Surrogate-model predictions

At the estimated DFT (r2SCAN) level, P-vacancy-assisted migration of P-site N in GaP (F-43m) (zinc-blende, +3 charge state) shows a migration barrier of 2.28 eV.

At the surrogate hybrid DFT (HSE06) level, the H–La complex (H(i)–La(Ge)) in zinc-blende Si0.5Ge0.5 (compositionally ordered alloy) (remark: shallow levels aren't counted) shows a (0/−) CTL below the CBM of 0.16 eV.

At the estimated hybrid DFT (HSE06) level, Al on Zr's site next to W on Zr's site in monoclinic ZrO2 (P21/c) shows a pairing energy (positive = bound) for Fermi level at the host's own trapped hole's level of 0 eV.

At the surrogate hybrid DFT (HSE06) level, the Mg–As complex (Mg(Si)–As(Si)) in 4H-SiC shows a pairing energy (positive = bound) for neutral defects of 3 eV.

According to ML-DFT (r2SCAN), Cr migration by the interstitial mechanism in YOF (R-3m) (rhombohedral, charge +3) has a migration barrier of 2.12 eV.

According to surrogate hybrid DFT (HSE06), a pair made of interstitial vanadium and a Ti dopant on a Sn site in rutile SnO2 (remark: shallow levels aren't counted) has a (3+/2+) CTL above the VBM of 2.05 eV.

According to surrogate hybrid DFT (HSE06), K on Ga's site next to K on Ga's site in wurtzite GaN (P63mc) has a pairing energy (positive = bound) for neutral defects of 1.86 eV.

At the ML-estimated hybrid DFT (HSE06) level, the O–F complex (O(Te)–F(Te)) in zinc-blende ZnTe shows a pairing energy (positive = bound) for F(Te)^{-} + O(Te)^{0} ⇌ (F(Te)-O(Te))^{-} of 0.41 eV.

At the ML-DFT (r2SCAN) level, P migration by the interstitial mechanism in HfO2 (P21/c) (monoclinic, charge +1) shows a migration barrier of 2.31 eV.

According to estimated hybrid DFT (HSE06), the vacancy–vacancy complex (V(N)–V(N)) in β-Si3N4 has a pairing energy (positive = bound) for E_F at the VBM of -2.07 eV.

At the surrogate hybrid DFT (HSE06) level, the Li–Se complex (Li(i)–Se(Si)) in diamond cubic Si shows a pairing energy (positive = bound) for E_F at midgap of 0.16 eV.

At the estimated DFT (r2SCAN) level, interstitial Re (Re(i)) diffusion in AlN (P6_3mc) (wurtzite, +3 charge state) shows a migration barrier of 2.22 eV.

At the surrogate hybrid DFT (HSE06) level, the Fe–Cu complex (Fe(Ga)–Cu(Ga)) in monoclinic Ga2O3 shows a pairing energy (positive = bound) for Fermi level at the host's own trapped hole's level of -0.02 eV.

At the ML-hybrid DFT (HSE06) level, the Sr–La complex (Sr(Hf)–La(Hf)) in zircon-type HfSiO4 shows a pairing energy (positive = bound) for La(Hf)^{0} + Sr(Hf)^{+} ⇌ (La(Hf)-Sr(Hf))^{+} of 0.13 eV.

According to ML-estimated DFT (r2SCAN), interstitial N (N(i)) diffusion in Cu2O (Pn-3m) (cuprite, -3 charge state) has a migration barrier of 1.04 eV.

At the ML-estimated hybrid DFT (HSE06) level, the Ni–Te complex (Ni(i)–Te(O)) in rock-salt MgO (remark: shallow levels aren't counted) shows a (5+/4+) CTL below the CBM of 6.53 eV.

According to ML-DFT (r2SCAN), S-vacancy-assisted migration of S-site N in ZnS (F-43m) (zinc-blende, -1 charge state) has a migration barrier of 2.69 eV.

According to ML-estimated hybrid DFT (HSE06), interstitial Co next to interstitial Cr in 2H-MoS2 (P63/mmc) (remark: shallow levels aren't counted) has a (2+/+) CTL below the CBM of 0.85 eV.

According to ML-DFT (r2SCAN), interstitial Be (Be(i)) diffusion in BAs (F-43m) (zinc-blende, neutral) has a migration barrier of 0.9 eV.

At the surrogate hybrid DFT (HSE06) level, the H–Cl complex (H(i)–Cl(i)) in alpha-Al2O3 shows a pairing energy (positive = bound) for Cl(i)^{-} + H(i)^{+} ⇌ (Cl(i)-H(i))^{0} of 1.77 eV.

At the surrogate hybrid DFT (HSE06) level, the Sn–Cu complex (Sn(Zr)–Cu(Si)) in zircon-type ZrSiO4 shows a pairing energy (positive = bound) for neutral defects of 0.34 eV.

According to surrogate DFT (r2SCAN), interstitial Mo (Mo(i)) diffusion in AlAs (F-43m) (zinc-blende, +4 charge state) has a migration barrier of 1.85 eV.

According to estimated hybrid DFT (HSE06), As on Si's site next to interstitial Cr in α-quartz SiO2 (P3221) (remark: shallow levels aren't counted) has a (2+/+) CTL above the VBM of 1.38 eV.

According to estimated hybrid DFT (HSE06), the Si–Mo complex (Si(In)–Mo(In)) in bixbyite In2O3 (Ia-3) (remark: shallow levels aren't counted) has a (3+/2+) CTL above the VBM of 2.28 eV.

According to ML-predicted hybrid DFT (HSE06), the Mo–B complex (Mo(Ga)–B(Ga)) in zinc-blende GaAs has a pairing energy (positive = bound) for B(Ga)^{0} + Mo(Ga)^{0} ⇌ (B(Ga)-Mo(Ga))^{0} of 0.07 eV.

According to ML-predicted hybrid DFT (HSE06), the Mg–F complex (Mg(W)–F(Se)) in 2H-WSe2 (remark: shallow levels aren't counted) has a (+/0) CTL above the VBM of 0.03 eV.

At the surrogate hybrid DFT (HSE06) level, the Zn–Zn complex (Zn(i)–Zn(i)) in wurtzite ZnO (remark: shallow levels aren't counted) shows a (4+/2+) CTL above the VBM of 1.99 eV.

According to ML-estimated hybrid DFT (HSE06), the vacancy–Y complex (V(Hf)–Y(Zr)) in ordered Hf0.5Zr0.5O2 (Pc) (compositionally ordered alloy) has a pairing energy (positive = bound) for Y(Zr)^{-} + V(Hf)^{0} ⇌ (Y(Zr)-V(Hf))^{-} of 0.48 eV.

At the ML-estimated DFT (r2SCAN) level, interstitial Re (Re(i)) diffusion in GaSb (F-43m) (zinc-blende, +1 charge state) shows a migration barrier of 0.75 eV.

At the surrogate hybrid DFT (HSE06) level, the W–Si complex (W(Al)–Si(Al)) in rhombohedral LaAlO3 (remark: shallow levels aren't counted) shows a (4+/3+) CTL above the VBM of 2.78 eV.

At the surrogate DFT (r2SCAN) level, Ge migration by the interstitial mechanism in LiTaO3 (R3c) (rhombohedral, charge +2) shows a migration barrier of 1.61 eV.

According to surrogate hybrid DFT (HSE06), the Mn–Ca complex (Mn(i)–Ca(B)) in cubic BN has a pairing energy (positive = bound) for Ca(B)^{0} + Mn(i)^{2+} ⇌ (Ca(B)-Mn(i))^{2+} of 2.87 eV.